Calculated results with some random noise added

We ran approximate HSE06 on the Al_Zr-Ta_Hf complex in HfZrO4 (Pc) (an ordered alloy) (remark: the host may rearrange around Al_Zr–Ta_Hf(+2)) and found that its ε(+2/+1) above the valence band maximum is 0.29 eV. When the nearest-neighbour configuration of N substituting for O and the H_i defect in α-quartz SiO2 is calculated with approximate HSE06 (remark: N_O–H_i(-2) is lower with its parts further apart), the 0/-2 charge-state transition energy above the VBM is 7.34 eV. When a nearest-neighbor pair of a Si_Ga substitution and lithium on the gallium site in wurtzite GaN is calculated with approximate HSE06, the binding energy of the pair in charge state -1 is 1.19 eV. When the 1NN complex of the C_Al substitutional defect with Ga substituting for Al in alpha-Al2O3 (R-3c) is calculated with approximate HSE06, the transition level below conduction band (+2/+1) is 7.53 eV. We ran approximate HSE06 on Si on Hf's site next to a vacancy of Hf in monoclinic HfO2 (P21/c) (remark: Si_Hf–v_Hf(-4) may not be converged; Si_Hf–v_Hf can rearrange into a lower defect) and found that its -3/-4 level relative to the VBM is 1.79 eV. We ran approximate HSE06 on the B_C-Mg_Si pair in 4H-SiC (remark: B_C–Mg_Si(+3) can rearrange into a lower defect; B_C–Mg_Si can rearrange into a lower defect) and found that its transition level for +3/-1 relative to the VBM is 0.86 eV. We ran approximate HSE06 on Hf substituting for Y beside F on the O site in cubic Y2O3 and found that its thermodynamic charge transition level (-1/-2) from the valence band is 5.44 eV. When O on N's site next to a vacancy of Al in wurtzite AlN is calculated with approximate HSE06 (remark: v_Al can rearrange into a lower defect), the equilibrium binding energy at the valence band's top is 0.57 eV. We ran approximate HSE06 on a Ge_Zr substitution paired with Ta in place of one Zr atom in monoclinic ZrO2 (P21/c) and found that its location of ε(+2/+1) above the valence band edge is -0.19 eV. When a single Sn atom replacing Ga next to S substituting for O in beta-Ga2O3 (C2/m) is calculated with approximate HSE06 (remark: S_O–Sn_Ga(+5) may not be converged; S_O(+4) may not be converged; the host may rearrange around S_O(+4)), the binding energy (positive if they attract) (S_O(+4) + Sn_Ga(+1) → S_O–Sn_Ga(+5)) is -1.84 eV.